Rough figures, taken from calculations and perturbed at random.

Q: What is the approximate r2SCAN Ea for diffusion for migration of the In(Ni)–V(Ni) pair in fcc Ni (Fm-3m, no. 225)? A: 2.3 eV.
In approximate r2SCAN, the Ea for diffusion associated with migration of the Mg(Au)–V(Au) pair in fcc Au (Fm-3m, no. 225) is 0.43 eV.
Question: For Mg migration by the vacancy mechanism in Ni (Fm-3m, fcc, on Ni's site, paired with a vacancy of Ni), what is the Ea for diffusion in approximate r2SCAN? Answer: about 3.0 eV.
Based on approximate r2SCAN, the Ea for diffusion for Sn migration by the vacancy mechanism in Ag (Fm-3m, fcc, on Ag's site, paired with a vacancy of Ag) is estimated at about 1.08 eV.
The Ea for diffusion obtained with approximate r2SCAN for Ag migration by the vacancy mechanism in Co (P63/mmc, hcp, on Co's site, paired with a vacancy of Co) is about 2.33 eV.
What does approximate r2SCAN give for the Ea for diffusion of migration of the Au(W)–V(W) pair in bcc W (Im-3m, no. 229)? about 5.04 eV.
The approximate r2SCAN result for the Ea for diffusion of migration of the Mg(Ag)–V(Ag) pair in fcc Ag (Fm-3m, no. 225) is 1.89 eV.
In the approximate r2SCAN description of migration of the Ge(Au)–V(Au) pair in fcc Au (Fm-3m, no. 225), the Ea for diffusion is 0.67 eV.
[approximate r2SCAN] The Ea for diffusion for Mg migration by the vacancy mechanism in Ta (Im-3m, bcc, on Ta's site, paired with a vacancy of Ta) is about 3.4 eV.
